A fitted model's guesses for materials that may not exist.

Ag(111)–Ti-terminated CaTiO3(010) interface; ML-r2SCAN+rVV10 with HSE06 band edges; Schottky barrier Φn 0.41 eV
Pb(001)–Na2O(111) interface; ML-r2SCAN+rVV10 with HSE06 band edges; Schottky barrier Φn 2.29 eV
Ag(001) on Li-ended LiAlO2(101) (γ-LiAlO2 structure); ML-r2SCAN+rVV10 with HSE06 band edges; Schottky barrier Φn 2.90 eV
V(110) on Si2N2O(110) (sinoite structure); ML-r2SCAN+rVV10 with HSE06 band edges; Schottky barrier Φn 3.51 eV